Na3Ca3AlP4 [P63mc], at 300 K by ML-r2SCAN meta-GGA -> median group speed of heat-conducting phonon modes 3.19 km/s
TiI₂Br₂O₁₂ [I4₁22] by ML-HSE06 hybrid DFT -> predicted smallest direct gap 3.90 eV
Mg₃Cu₆Hg₁₀Ge₂S₁₉ [P2₁/c] by ML-r²SCAN+rVV10 shifted to the HSE06 gap -> Δn (long-wavelength limit) 0.196
Sc3CuSnS7 [P63] by ML-r2SCAN meta-GGA -> energy difference between the first and second conduction bands 0.20 eV
AuSe₅Br₅ [P6₃/mmc] by ML-DD-r²SCANH with spin-orbit coupling -> Eg^dir − Eg (DD-r2SCANH) 0.043 eV
ThTiCN [R3m] by ML-r2SCAN meta-GGA -> ρλ figure of merit along the worst transport axis 16.2 ×10⁻¹⁶ Ω m²
Mn8SiSb3Pd24 [P-4m2] by ML-r2SCAN meta-GGA -> absorptive part of the interband relative permittivity at 1.5 eV 27.7
BaPu₆MnAsCl₂₅F₃ [P-1] by ML-r2SCAN meta-GGA -> largest phonon frequency in the Brillouin zone 390 1/cm